Estimated by a model fitted to DFT

{"compound": "c-BAs", "system": "F_As-Cr_i complex", "method": "ML-predicted HSE06", "remark": "shallow levels aren't counted", "transition level above valence band (0/-1) [eV]": 1.13}
{"compound": "tetragonal SrTiO3", "space_group": "I4/mcm", "system": "Ga on Ti's site next to Mg on Sr's site", "method": "surrogate HSE06", "remark": "shallow levels aren't counted", "E(+1/-1) − E_VBM [eV]": 0.45}
{"compound": "zinc-blende GaP", "space_group": "F-43m", "system": "first-neighbour pair formed by a single Y atom replacing Ga and the P interstitial", "method": "surrogate HSE06", "remark": "shallow levels aren't counted", "(0/-1) level measured from the valence band maximum [eV]": 1.23}
{"compound": "monoclinic ZrO2", "space_group": "P21/c", "system": "La-on-Zr substitution next to interstitial O", "method": "ML-predicted HSE06", "remark": "shallow levels aren't counted", "transition level above valence band (+2/+1) [eV]": 0.56}
{"compound": "zinc-blende GaAs", "system": "nearest-neighbour configuration of In substituting for Ga and Fe occupying one Ga site", "method": "ML-estimated HSE06", "remark": "shallow levels aren't counted", "0/-1 ionization level above the VBM [eV]": 0.52}
{"compound": "cubic Sc2O3", "space_group": "Ia-3", "system": "Zn on Sc's site next to interstitial vanadium (V, which isn't a vacancy)", "method": "estimated HSE06", "remark": "shallow levels aren't counted", "ε(+1/0) − E_v [eV]": 3.79}
{"compound": "4H-SiC", "space_group": "P63mc", "system": "Pd_Si-S_Si complex", "method": "surrogate HSE06", "remark": "shallow levels aren't counted", "transition level for +2/+1 relative to the VBM [eV]": 0.25}
{"compound": "Si2N2O", "space_group": "Cmc21", "system": "one N atom in place of a host O atom and I on the N sublattice side by side", "method": "surrogate HSE06", "remark": "shallow levels aren't counted", "thermodynamic +1/-1 level above the valence band [eV]": 4.2}
{"compound": "baddeleyite-type HfO2", "system": "1NN complex of Li substituting for Hf with a single Mo atom replacing Hf", "method": "surrogate HSE06", "remark": "shallow levels aren't counted", "position of the +1/-1 level above the VBM [eV]": 1.22}
{"compound": "α-quartz SiO2", "system": "V_Si vacancy paired with a N_i interstitial", "method": "ML-estimated HSE06", "remark": "shallow levels aren't counted", "thermodynamic charge transition level (-2/-3) from the valence band [eV]": 5.75}
{"compound": "β-Si3N4", "system": "nearest-neighbour configuration of Ga on the Si sublattice and substitutional Mg on the Si site", "method": "surrogate HSE06", "remark": "shallow levels aren't counted", "-1/-2 ionization level above the VBM [eV]": 1.26}
{"compound": "fluorite CaF2", "system": "substitutional Be on the Ca site and one C atom in an interstitial position on neighbouring sites", "method": "ML-estimated HSE06", "remark": "shallow levels aren't counted", "transition level above valence band (-1/-2) [eV]": 8.64}
{"compound": "cubic indium sesquioxide", "system": "complex of vanadium in an interstitial position and a N-for-O substitution", "method": "estimated HSE06", "remark": "shallow levels aren't counted", "E(5+/6+) - E_VBM [eV]": 0.4}
{"compound": "wurtzite AlN", "system": "Sc_Al substitutional defect and interstitial Li side by side", "method": "surrogate HSE06", "remark": "shallow levels aren't counted", "transition level above valence band (+1/-1) [eV]": 5.18}
{"compound": "Hf0.5Zr0.5O2 in hafnia's polar orthorhombic form, with Hf and Zr in alternate (001) planes", "system": "substitutional Mg on the Hf sublattice next to a P atom occupying an O site", "method": "ML-estimated HSE06", "remark": "shallow levels aren't counted", "energy of the +5/+3 transition above the valence band top [eV]": 1.57}
{"compound": "hexagonal La2O3", "system": "one Cr atom in an interstitial position directly beside the Sn-on-La substitution", "method": "ML-predicted HSE06", "remark": "shallow levels aren't counted", "ε(+5/+4) above the valence band maximum [eV]": 1.33}